Rough figures, taken from calculations and perturbed at random

approximate r2SCAN run on GaN (P63mc), zirconium migration by the interstitial mechanism, wurtzite, charge +2 finished: rate-limiting migration barrier (within the (0 0 1) plane) = 1.86 eV